# A fitted model's guesses for materials that may not exist (not calculations)

ordered PbZr0.5Ti0.5O3 (space group P4mm), Nb at the Zr position by ML-DD-RSH-CAM (remark: further charges may be stable) → (0/+) level relative to the valence band maximum 3.21 eV
sodalite-type Mg4P6N12S, La at the S position, in the growth that favours it most by ML-r2SCAN with HSE06 band edges (remark: further charges may be stable) → midgap formation energy 3.67 eV
Mg2Cu2O7 (space group C2/m) by ML-r2SCAN+U → electron effective mass m* 1.66 mₑ
Er5Si3 in contact with Si(100), with interfacial Ir by ML-r2SCAN meta-GGA → interfacial energy γ 0.18 J/m^2
TaSe2(20-1) slab (space group C2/m) by ML-rev-vdW-DF2 → work function φ 5.24 eV
Ba2IClF2(103) slab (space group P4mm) by ML-r2SCAN+rVV10 → IP 5.76 eV
a-AlSiMgTiOx (Al:Si:Mg:Ti = 59:19:16:6) by ML-r2SCAN meta-GGA (remark: a learned potential made the glass) → formation energy -3.05 eV atom⁻¹
PuHfNiO7 (space group P-1) by ML-r2SCAN meta-GGA → electron effective mass m* 7.4 mₑ